Estimates from a network trained on simulations for materials that may not exist:

[ML-r2SCAN+U] NiP2O7 [C2], (13-1) surface, from the bulk band edges: valence band maximum below the vacuum level = 8.98 eV
[ML-r2SCAN] (20-1) InBiHgS4 surface [C2/m], from the bulk band edges: valence band maximum below the vacuum level = 5.80 eV
[ML-r2SCAN] Ce2N2Se [P-3m1], (0001) surface, from the bulk band edges: valence band maximum below the vacuum level = 6.31 eV
[ML-r2SCAN+rVV10] (11-20) CdMgSe2 surface [P3m1], from the bulk band edges: valence band maximum below the vacuum level = 6.15 eV
[ML-HSE06] KPO3 [Pbcm], (120) surface, from the bulk band edges: valence band maximum below the vacuum level = 8.10 eV
[ML-HSE06] (01-12) Y2Se3O12 surface [R-3c], from the bulk band edges: valence band maximum below the vacuum level = 9.47 eV
[ML-HSE06] (111) NdP3O9 surface [C222_1], from the bulk band edges (remark: 4f levels left out): valence band maximum below the vacuum level = 9.14 eV
[ML-r2SCAN] (10-1) SrSbO3 surface [P2_1/c], from the bulk band edges: valence band maximum below the vacuum level = 4.51 eV
[ML-HSE06] Ba2NH [Pmna], (111) surface, from the bulk band edges: valence band maximum below the vacuum level = 2.41 eV
[ML-r2SCAN+rVV10] (103) Nb2BaO6 surface [P4mm], from the bulk band edges: valence band maximum below the vacuum level = 6.50 eV
[ML-r2SCAN] (1-12) TaLaSrBaO6 surface [P-1], from the bulk band edges: valence band maximum below the vacuum level = 5.70 eV
[ML-r2SCAN] (112) C8H9CoNO6 surface [P-1], from the bulk band edges: valence band maximum below the vacuum level = 5.43 eV
[ML-HSE06] (010) HfAgI5 surface [Immm], from the bulk band edges: valence band maximum below the vacuum level = 6.32 eV
[ML-r2SCAN] (100) ZnGeN2 surface [Pna2_1], from the bulk band edges: valence band maximum below the vacuum level = 6.28 eV
[ML-r2SCAN] Dy2SiO4(CN2) [P-1], (001) surface, from the bulk band edges (remark: 4f levels left out): valence band maximum below the vacuum level = 6.13 eV
[ML-r2SCAN+rVV10] (001) AlBa3As3 surface [Cmce], from the bulk band edges: valence band maximum below the vacuum level = 3.06 eV
[ML-HSE06] CsSbSe2 [P21/c], (011) surface, from the bulk band edges: valence band maximum below the vacuum level = 4.64 eV
[ML-HSE06] (01-12) AlCuP2Se6 surface [R3], from the bulk band edges: valence band maximum below the vacuum level = 6.18 eV
[ML-r2SCAN] Ag2HfS3 [Cmc21], (110) surface, from the bulk band edges: valence band maximum below the vacuum level = 5.96 eV
[ML-HSE06] Zn8TeSe4S3 [P3m1], (10-11) surface, from the bulk band edges: valence band maximum below the vacuum level = 5.74 eV
[ML-r2SCAN] (001) GaInBeO4 surface [Pnma], from the bulk band edges: valence band maximum below the vacuum level = 6.97 eV
[ML-HSE06] NdMoReO8 [P21/c], (001) surface, from the bulk band edges (remark: 4f levels left out): valence band maximum below the vacuum level = 9.74 eV
[ML-HSE06] (20-1) UCr14Ni8Be8O40 surface [P2/m], from the bulk band edges: valence band maximum below the vacuum level = 5.83 eV
[ML-HSE06] (100) Gd2Ge2O7 surface [Pnma], from the bulk band edges: valence band maximum below the vacuum level = 8.52 eV
[ML-HSE06] (10-1) Bi2S3 surface [P2_1/m], from the bulk band edges: valence band maximum below the vacuum level = 5.87 eV
[ML-HSE06] (102) Gd2Li2BaS2O11 surface [P2_1], from the bulk band edges: valence band maximum below the vacuum level = 7.34 eV
[ML-HSE06] (10-14) ZnCoC2O6 surface [R-3], from the bulk band edges: valence band maximum below the vacuum level = 7.73 eV
[ML-HSE06] (01-12) CsAsIF3 surface [R3], from the bulk band edges: valence band maximum below the vacuum level = 6.47 eV
[ML-HSE06] (10-12) PtSrF6 surface [P-31c], from the bulk band edges: valence band maximum below the vacuum level = 9.45 eV
[ML-HSE06] (102) Ga4InN5 surface [I-4], from the bulk band edges: valence band maximum below the vacuum level = 6.24 eV
[ML-r2SCAN] MgCd2As2 [Ibca], (001) surface, from the bulk band edges: valence band maximum below the vacuum level = 4.44 eV
[ML-r2SCAN] Fe2O3 [C2/m], (001) surface, from the bulk band edges: valence band maximum below the vacuum level = 6.86 eV